Y9Hf4As9O2 (Pnma) by ML-r2SCAN+rVV10 → modulus of rigidity 61 GPa
ScYS2 (R3m) by ML-DFT-r2SCAN → bulk modulus 100 GPa
non-crystalline Al0.4Bi0.36Hf0.24O1.62 by ML-r2SCAN with HSE06's shift (remark: a learned potential made the glass; this method failed a lab check) → estimated optical gap E_opt from Tauc extrapolation 3.81 eV
KS2 (C2/c), neutral S monovacancy (VS), in the sulfur-rich limit by ML-r2SCAN+rVV10 → E_form 0.40 eV
ZnCdPb2Br8 (Pc) by ML-r2SCAN+rVV10 → hole eff. mass 2.46 m0
CuSrLi (Pnma) by ML-DFT-r2SCAN → plasma frequency ωp 3.48 eV
Zn3HgTe4 (P-43m), (110) facet, from the bulk band edges by ML-r2SCAN+rVV10 → ionization potential (IP) 5.27 eV
RuO2 (110)/monolayer ZrS2 contact by ML-r2SCAN+rVV10 → unrelaxed interfacial cleavage energy 0.32 J/m²
TlLi3F6 (P21/c), (010) facet, from the bulk band edges by ML-DFT-HSE06 → ionization potential (IP) 10.30 eV
WScMgNaN4 (Pc), neutral N monovacancy (VN), in the nitrogen-rich limit by ML-DFT-r2SCAN → E_form 3.66 eV
Fm-3m NaBr (100)/P21/c TaON (100) heterojunction by ML-r2SCAN+rVV10 with HSE06 band edges → valence band offset of NaBr with respect to TaON -0.18 eV
HfSi2Ge3Se12 (C2/c) by ML-r2SCAN+rVV10 → electron effective mass 0.92 m0